## Sr5Ta2Zn2As2N6 [P2/m, no. 10]
ML-r2SCAN+rVV10 results
average phonon frequency: 258 1/cm

## NiSn2O5 [Cmcm, no. 63]
ML-r2SCAN results
average phonon frequency: 364 1/cm

## Sc7Co2As2 [Fm-3m, no. 225]
ML-r2SCAN+rVV10 results
average phonon frequency: 176 1/cm

## BaRhGe3 [I4mm, no. 107]
ML-r2SCAN results
average phonon frequency: 134 1/cm

## scandium disilicate [P4_12_12, no. 92]
ML-r2SCAN results
average phonon frequency: 481 1/cm

## sodium selenate [Pnma, no. 62]
ML-r2SCAN results
average phonon frequency: 351 1/cm

## K15MgIn15SnO32 [Cm]
ML-r2SCAN results
average phonon frequency: 270 1/cm

## SrSc4Be8RhS14 [Amm2, no. 38]
ML-r2SCAN results
average phonon frequency: 306 1/cm

## BaNi2Sb2 [I4/mmm, no. 139]
ML-r2SCAN+rVV10 results
average phonon frequency: 118 1/cm

## Ba2SrTe12O36 [Pm, no. 6]
ML-r2SCAN+U results
average phonon frequency: 368 1/cm

## SbTeSe [C2/m]
ML-r2SCAN+rVV10 results
average phonon frequency: 104 1/cm

## BiTiNbO6 [P-31c, no. 163]
ML-r2SCAN results
average phonon frequency: 337 1/cm

## LiIn(SiN2)2 [Pbcn, no. 60]
ML-r2SCAN results
average phonon frequency: 512 1/cm

## Pt3CTe [P-1]
ML-r2SCAN results
average phonon frequency: 216 1/cm

## Na6O2ICl [P4/mmm]
ML-r2SCAN+rVV10 results
average phonon frequency: 190 1/cm

## LiAl(CN2)2 [Pbcn, no. 60]
ML-r2SCAN results
average phonon frequency: 623 1/cm

## stannite Ag2CoSnS4
ML-r2SCAN results
average phonon frequency: 180 1/cm

## SrY2Te4 [Cmcm, no. 63]
ML-r2SCAN+rVV10 results
average phonon frequency: 104 1/cm

## Fe3AlB4 [Pmmm, no. 47]
ML-r2SCAN results
average phonon frequency: 440 1/cm

## TaTeSe [Pbam, no. 55]
ML-r2SCAN+rVV10 results
average phonon frequency: 143 1/cm

## AgTiP2O6 [P-31c, no. 163]
ML-r2SCAN+rVV10 results
average phonon frequency: 464 1/cm

## TaMnAlCu5Te8W2 [P-1]
ML-r2SCAN results
average phonon frequency: 140 1/cm

## Ta5Pd4P4 [I4/m, no. 87]
ML-r2SCAN results
average phonon frequency: 195 1/cm

## Ba4Ca4HfSiP8 [P4_2/nmc, no. 137]
ML-r2SCAN+rVV10 results
average phonon frequency: 180 1/cm

## Ba3RaNp4O14 [P2_1/m, no. 11]
ML-r2SCAN results
average phonon frequency: 265 1/cm

## BiCdS2Cl [C2/m, no. 12]
ML-r2SCAN results
average phonon frequency: 150 1/cm

## Hf3Ni [Pm-3n, no. 223]
ML-r2SCAN results
average phonon frequency: 111 1/cm

## GeF4 [P42/m]
ML-r2SCAN results
average phonon frequency: 335 1/cm

## Li3PrP2 [P-3m1]
ML-r2SCAN results
average phonon frequency: 262 1/cm

## zinc molybdate [C2/m, no. 12]
ML-r2SCAN+U results
average phonon frequency: 371 1/cm

## Cu3MoO6 [P1, no. 1]
ML-r2SCAN results
average phonon frequency: 348 1/cm

## Ca3Te2Se [P-3m1, no. 164]
ML-r2SCAN+rVV10 results
average phonon frequency: 135 1/cm